Approximate values from a learned model (not first-principles results).

ML-DFT (r2SCAN) predicts that iridium aluminum boride (Ir4AlB3) (space group Pmmm) has a visible light transmission (VLT) through a 10 nm film of 32.3 %. ML-r2SCAN+rVV10 predicts that thulium bismuth telluride (TmBiTe3) (space group P21/m) has a lattice vibrational free energy at 298 K of -72 meV per atom. ML-r2SCAN+rVV10 predicts that Bi2Cu3La2Na3S4 (space group P4/mmm) has a magnetization M of 0.000 μ_B/atom. ML-DFT (r2SCAN) gives BiFO4S (space group P-1) a zero-point energy correction of 79 meV per atom.